Surrogate-model predictions

ML-estimated HSE06 hybrid DFT predicts that a complex of scandium on the boron site and aluminum on the boron site in c-BN has an association energy (positive means attraction) for EF at midgap of -0.28 eV.